The following values are all machine-learning estimates of the named functional's results, rather than calculations or measurements. Some random noise has been added.

What does ML-estimated r2SCAN give for the minimum segregation energy (interface minus semiconductor interior, at the most favourable site) of a single Ta interstitial at the Mo2C/SiGe(001) interface (remark: an idealized interface)? about -3.3 eV.
Applied to the S_Si substitutional defect located at the Si(111)/NbNi3 boundary (remark: an idealized interface), ML-estimated r2SCAN gives the dopant segregation energy (best interface site relative to the semiconductor interior, negative if the interface is preferred) as -2.0 eV.
Method: ML-estimated r2SCAN; property: segregation energy (negative when the best interface site is more stable than a site inside the semiconductor); structure: one Mg atom in place of a host Si atom at the interface of Si(110) with an overlayer of Ti3Pt5 (remark: an idealized interface); value: -3.8 eV.
The entry for the N-on-Ge substitution at the interface between ZrSi2 and Ge(110) (remark: an idealized interface) records the ML-estimated r2SCAN best-site segregation energy as -2.9 eV.
The ML-estimated r2SCAN prediction for the dopant segregation energy of PtSi on Ge(110) with Be at a site normally held by Ge at the interface (remark: an idealized interface) is -1.03 eV.
Entry for TiSi (FeB type) on Ge(111) with Sn on the Ge sublattice at the interface (remark: an idealized interface): ML-estimated r2SCAN dopant segregation energy (positive if the dopant prefers the semiconductor interior to every interface site) = -0.06 eV.
The entry for interstitial Cl at the boundary between SiGe(001) and a film of amorphous Nb0.9Ti0.1O2.45 (remark: an idealized interface; a learned potential made the glass) records the ML-estimated r2SCAN segregation energy (negative when the best interface site is more stable than a site inside the semiconductor) as -5.43 eV.
With the ML-estimated r2SCAN functional, the segregation energy (best interface site versus semiconductor bulk, negative values favour pile-up) for the Bi_Si substitutional defect at the plane of contact between Cr3Si and Si(001) (remark: an idealized interface) works out to -1.1 eV.
Note on Cd on Ge(001) with the Cr interstitial at the interface (remark: an idealized interface): segregation energy per dopant atom with ML-estimated r2SCAN is -1.3 eV.
Note that the ML-estimated r2SCAN dopant segregation energy (best interface site relative to the semiconductor interior, negative if the interface is preferred) for PtGe2 on Si(001) with substitutional Zn on the Si site at the interface (remark: an idealized interface) is -1.7 eV.
For an extra Cl atom between lattice sites in the interfacial region of Rh2Ge/Si(001) (remark: an idealized interface), ML-estimated r2SCAN gives the segregation energy (negative when the best interface site is more stable than a site inside the semiconductor) as -3.3 eV.
In the ML-estimated r2SCAN description of an interstitial Ru atom sitting between the Zr6FeAl2 (relaxed from COD 8104156) film and the Si(001) surface (remark: an idealized interface), the dopant segregation energy (best interface site relative to the semiconductor interior, negative if the interface is preferred) is about -2.4 eV.
Turning to the Mn interstitial sitting between the V3Pt film and the Ge(110) surface (remark: an idealized interface), the ML-estimated r2SCAN interfacial segregation energy amounts to -2.78 eV.
In ML-estimated r2SCAN, the segregation energy per dopant atom associated with the Cr interstitial where Li meets Si(001) (remark: an idealized interface) is -1.3 eV.
For an interstitial O atom where ScPd3 meets Si(001) (remark: an idealized interface), the best-site segregation energy (interface minus semiconductor interior) at the ML-estimated r2SCAN level of theory is -0.49 eV.
